Estimated by a model fitted to DFT

* Im-3m Na(100) on Fm-3m Co2FeSi(100): surrogate r2SCAN+rVV10 work of separation (WoS) 1.5 J/m2
* Co₂MnSi(110)/SmSF(001) interface: surrogate r2SCAN+rVV10 (remark: this method failed a lab check: work of separation) work of separation (WoS) 1.43 J/m2